## RaTeO₃ (001) surface (P2₁/m)
ML-r2SCAN results
mean in-plane tensile surface stress: 0.28 N/m

## ScAgS₂ (P4̄2₁m)
ML-r2SCAN with spin–orbit coupling results
SOC-induced conduction-band spin splitting: 0.0 meV

## Sc6MnIn2 (P-62m)
ML-r2SCAN results
θ_Debye: 338 K

## Sc₅MgNi₄ (P4/mmm)
ML-r2SCAN results
ε2^inter(3 eV): 10.8